Properties predicted by machine learning for known or invented materials:

- LaAgNa2P2 in Ibam: ML-r2SCAN volume 22.8 Å³ per atom
- Sr2HgNP in Cmc21: ML-r²SCAN+rVV10 distance to the next valence band 0.107 eV
- AgPtMg in Cmcm: ML-r2SCAN elastic constant (C11) 175 GPa
- Zr2Ga4Pd17Pt42Rh7 in P21/m: ML-r2SCAN mean interband ε2 from 800 to 2500 nm 73.5
- Tl3S3Se in I4132: ML-r²SCAN+rVV10 elastic constant (C12) 27 GPa
- Re4TaZr3 in Im-3m: ML-r2SCAN plasmonic quality −ε1/ε2 at 633 nm 0.05
- Mo3Nb8CrO32 in P1: ML-r2SCAN gap slope with pressure 9 meV/GPa
- Cu2YCa in Amm2: ML-r2SCAN reflectance (633 nm) 68.3 %